ML estimates for real and hypothetical materials (not simulated directly).

Q: What does ML-r2SCAN+rVV10 with HSE06 band edges give for Ru(0001) deposited on matlockite-structured LaOBr(001)?
A: The electron barrier is 1.48 eV.

Q: What does ML-r2SCAN+rVV10 with HSE06 band edges give for CuAu(101) on LiNbO3(11−20) (lithium niobate structure)?
A: The electron barrier is 0.98 eV.

Task: estimate the ML-r2SCAN+rVV10 with HSE06 band edges result for Ir(111) deposited on rutile-structured ZnF<sub>2</sub>(110).
Answer: electron barrier 2.04 eV

Q: What does ML-r2SCAN+rVV10 with HSE06 band edges give for W(110) deposited on Ga<sub>2</sub>O<sub>3</sub>(010) (β-gallia type)?
A: The electron barrier is 0.57 eV.

Task: estimate the ML-r2SCAN+rVV10 with HSE06 band edges result for Rh(001) deposited on In<sub>2</sub>O<sub>3</sub>(11−20) (corundum type).
Answer: electron barrier -0.25 eV

Q: What does ML-r2SCAN+rVV10 with HSE06 band edges give for Pt<sub>3</sub>Sn(111) deposited on Li-terminated γ-LiAlO2-structured LiAlO<sub>2</sub>(101)?
A: The electron barrier is 3.29 eV.

Task: estimate the ML-r2SCAN+rVV10 with HSE06 band edges result for Nb(110) deposited on Zr-terminated orthorhombic perovskite-structured SrZrO<sub>3</sub>(010).
Answer: electron barrier 1.31 eV

Task: estimate the ML-r2SCAN+rVV10 with HSE06 band edges result for Ir(001) deposited on X1 oxyorthosilicate-structured La<sub>2</sub>SiO<sub>5</sub>(100).
Answer: electron barrier 3.29 eV

Task: estimate the ML-r2SCAN+rVV10 with HSE06 band edges result for Fe(110) deposited on Sn-terminated orthorhombic perovskite-structured CaSnO<sub>3</sub>(010).
Answer: electron barrier 1.05 eV

Q: What does ML-r2SCAN+rVV10 with HSE06 band edges give for Cr(110) on SrO-ended SrTiO3(001) (cubic perovskite structure)?
A: The electron barrier is 0.27 eV.

Task: estimate the ML-r2SCAN+rVV10 with HSE06 band edges result for Ce(111) deposited on fluorite-structured SrF<sub>2</sub>(110).
Answer: electron barrier 2.03 eV

Q: What does ML-r2SCAN+rVV10 with HSE06 band edges give for W(110) deposited on zircon-structured YVO<sub>4</sub>(100)?
A: The electron barrier is 0.39 eV.